Machine-learning estimates for materials that may not exist

NiMn2F12 (P-1) by ML-r2SCAN+U+rVV10 and HSE06 => frequency of the strongest IR mode 572 cm^-1
BaHCl (P4/nmm) by ML-r2SCAN => frequency of the strongest IR mode 683 cm^-1
Ba2Al2S5 (P2_1/c) by ML-r2SCAN => frequency of the strongest IR mode 434 cm^-1
trilithium niobate (P6_3) by ML-r2SCAN => frequency of the strongest IR mode 596 cm^-1
Zn2SnAs2Se (I-4m2) by ML-r2SCAN+rVV10 and r2SCAN => frequency of the strongest IR mode 222 cm^-1
Se5As2O12 (P-1) by ML-r2SCAN and HSE06 => frequency of the strongest IR mode 640 cm^-1
RbIrF5 (C2/c) by ML-r2SCAN and HSE06 => frequency of the strongest IR mode 582 cm^-1
Ba2AlNbO6 (Fm-3m) by ML-r2SCAN => frequency of the strongest IR mode 204 cm^-1
Y2PbO5 (Pmc21) by ML-r2SCAN => frequency of the strongest IR mode 310 cm^-1
cadmium dichloride (P6_3mc) by ML-r2SCAN+rVV10 and r2SCAN => frequency of the strongest IR mode 160 cm^-1
Fe3Si2GePb3O12 (P2_12_12_1) by ML-r2SCAN => frequency of the strongest IR mode 898 cm^-1
Li2NaSb (F-43m) by ML-r2SCAN => frequency of the strongest IR mode 202 cm^-1
Li3Ag3Sb2Te8 (Pmn21) by ML-r2SCAN+rVV10 and r2SCAN => frequency of the strongest IR mode 271 cm^-1
AgCTeO3F3 (R-3) by ML-r2SCAN+rVV10 and r2SCAN => frequency of the strongest IR mode 1220 cm^-1
Y2HgRuO6 (C2/m) by ML-PBEsol+U => frequency of the strongest IR mode 461 cm^-1
AcGaO3 (Pnma) by ML-r2SCAN => frequency of the strongest IR mode 242 cm^-1
LiCa4AlAs4 (P2_1) by ML-r2SCAN => frequency of the strongest IR mode 293 cm^-1
La3SbO3 (C2/m) by ML-r2SCAN => frequency of the strongest IR mode 290 cm^-1
ZnB2S4O16 (P21/c) by ML-r2SCAN+U and HSE06 => frequency of the strongest IR mode 1050 cm^-1
ZnSi(SO4)3 (R3c) by ML-r2SCAN => frequency of the strongest IR mode 1038 cm^-1
silver bismuth ditelluride (R3m) by ML-r2SCAN+rVV10 and r2SCAN => frequency of the strongest IR mode 70 cm^-1
La3YSn2Bi2S10 (Pnma) by ML-r2SCAN => frequency of the strongest IR mode 160 cm^-1
Ga2Ge2O7 (Pnma) by ML-PBEsol => frequency of the strongest IR mode 727 cm^-1
Li2MnSe2 (Ibam) by ML-r2SCAN+rVV10 and HSE06 => frequency of the strongest IR mode 283 cm^-1
bismuth disulfide (C2/m) by ML-r2SCAN+rVV10 and r2SCAN => frequency of the strongest IR mode 68 cm^-1
La2In3SbO6 (P-3) by ML-r2SCAN => frequency of the strongest IR mode 303 cm^-1
SrIrTeO6 (P312) by ML-r2SCAN and HSE06 => frequency of the strongest IR mode 484 cm^-1
Y2ZrMo2O9 (P2_13) by ML-r2SCAN+U and HSE06 => frequency of the strongest IR mode 469 cm^-1
CuH10C10As2O2I (C2) by ML-r2SCAN+rVV10 and r2SCAN => frequency of the strongest IR mode 1860 cm^-1
BaSrCdAsP (Cmc21) by ML-r2SCAN+rVV10 and r2SCAN => frequency of the strongest IR mode 190 cm^-1
YGaS2 (Pnma) by ML-r2SCAN => frequency of the strongest IR mode 210 cm^-1
RbDyS2 (R-3m) by ML-r2SCAN+rVV10 and r2SCAN => frequency of the strongest IR mode 180 cm^-1